Machine-learning estimates for materials that may not exist (not calculations).

junction between InAs and Hg0.625Cd0.375S0.8125Te0.1875, coherently strained to (001)-oriented InAs by ML-HSE06 with spin–orbit coupling (remark: this method failed a lab check) => valence band discontinuity ΔEv (positive if higher in InAs) 0.4 eV